Surrogate-model predictions for possibly hypothetical materials.

hexagonal MoS2(0001) on monoclinic Ga2O3(100)
functional: ML-r²SCAN+rVV10
minimum distance across the interface d_min: 3.07 Å

Ti4O5(101) on WSe2(0001)
functional: ML-r²SCAN+rVV10
minimum distance across the interface d_min: 2.53 Å

Pa-3 ZnSe2(100) on I41/amd HfSiO4(110)
functional: ML-r²SCAN+rVV10
minimum distance across the interface d_min: 2.28 Å

SrMg2N2(10-11) on SrO(100)
functional: ML-r²SCAN+rVV10
minimum distance across the interface d_min: 2.11 Å

Au(110) on ScSi(111)
functional: ML-r²SCAN+rVV10
minimum distance across the interface d_min: 2.39 Å

LaPt2(100) on RbHoSe2(0001), lattice match 2
functional: ML-r²SCAN+rVV10
minimum distance across the interface d_min: 3.24 Å

RbLaS2(0001) on Ba2SnO4(001), lattice match 2
functional: ML-r²SCAN+rVV10
minimum distance across the interface d_min: 2.87 Å

Fm-3m Ar(111) on P42/mnm TiO2(101), fit 3
functional: ML-r²SCAN+rVV10
minimum distance across the interface d_min: 3.35 Å

TaRuSb(110) on Mg3P2(110)
functional: ML-r²SCAN+rVV10
minimum distance across the interface d_min: 2.43 Å

Ti3AlC(110) on rhombohedral MoS2(0001)
functional: ML-r²SCAN+rVV10
minimum distance across the interface d_min: 2.38 Å

V2AlC(0001) on NaBr(100)
functional: ML-r²SCAN+rVV10
minimum distance across the interface d_min: 2.73 Å

Pnma CaZrO3(010) on I41/amd HfSiO4(100)
functional: ML-r²SCAN+rVV10
minimum distance across the interface d_min: 2.03 Å

BaGeO3(001) on ε-GaSe(0001)
functional: ML-r²SCAN+rVV10
minimum distance across the interface d_min: 3.15 Å

YScO3(100) on AlInP2(100) [zincblende (110)]
functional: ML-r²SCAN+rVV10
minimum distance across the interface d_min: 1.77 Å

Nb3Te4(10-10) on ZnO(11-20)
functional: ML-r²SCAN+rVV10
minimum distance across the interface d_min: 2.00 Å

R3m MoS2(0001) on C2/m Ga2O3(100)
functional: ML-r²SCAN+rVV10
minimum distance across the interface d_min: 3.08 Å